Neural-network predictions for known or invented materials (not calculations).

RuP2 (101) (Pnnm) on La2O3 (0001) (P-3m1) was studied in ML-r2SCAN+rVV10 (remark: this method failed a lab check), where its work of separation per unit area equals 1.3 J/m2.
Y5Si3 (10-10) (P6_3/mcm) on AuZn (110) (Pm-3m) was studied in ML-r2SCAN+rVV10 (remark: this method failed a lab check), where its work of separation per unit area equals 2.8 J/m2.
Within ML-r2SCAN+U and HSE06, Mo2Nb2Ni6O17 (#155) is found to have a static relative permittivity of 9.
Within ML-RPBE, AuC2GeV4(010) surface (#31) is found to have an adsorption energy of CO calculated with the RPBE functional of -0.8 eV.